* Nd$_2$BPdRu$_2$Pt$_2$ (space group I$\bar{4}$): ML-DFT-r2SCAN reflectivity (550 nm) 52 %
* AlGa$_2$GeAu$_3$ (space group P2$_1$): ML-r2SCAN+rVV10 reflectivity (550 nm) 66 %
* RhPt$_2$PdNi$_2$ (space group R$\bar{3}$): ML-DFT-r2SCAN reflectivity (550 nm) 71 %
* BaCaGe$_2$Ir$_3$Rh$_3$ (space group P$\bar{3}$1m): ML-DFT-r2SCAN reflectivity (550 nm) 53 %
* IrCrN$_4$ (space group I4$_1$md): ML-r2SCAN+U reflectivity (550 nm) 44 %
* Ga$_5$CoSc$_3$ (space group P$\bar{6}$2m): ML-DFT-r2SCAN reflectivity (550 nm) 52 %
* Pt$_5$RbGe$_2$ (space group P4/mmm): ML-DFT-r2SCAN reflectivity (550 nm) 54 %
* GaZrSc (space group P6$_3$/mmc): ML-DFT-r2SCAN reflectivity (550 nm) 49 %
* NiPdIn (space group I4mm): ML-DFT-r2SCAN reflectivity (550 nm) 50 %
* Pr4CuPt6S6 (space group R-3m): ML-DFT-r2SCAN reflectivity (550 nm) 38 %
* InCu$_5$Y (space group R$\bar{3}$m): ML-DFT-r2SCAN reflectivity (550 nm) 62 %
* Pd3SrS4 (space group I-42m): ML-DFT-r2SCAN reflectivity (550 nm) 40 %
* PtCu2Au6 (space group C2/m): ML-DFT-r2SCAN reflectivity (550 nm) 60 %
* Zn$_2$RhTiGe (space group P3m1): ML-DFT-r2SCAN reflectivity (550 nm) 52 %
* Co$_2$Cd$_3$ZnSr$_2$Ge$_5$ (space group P$\bar{4}$m2): ML-DFT-r2SCAN reflectivity (550 nm) 48 %
* Sn$_6$AcO$_8$ (space group Fm$\bar{3}$m): ML-DFT-r2SCAN reflectivity (550 nm) 20 %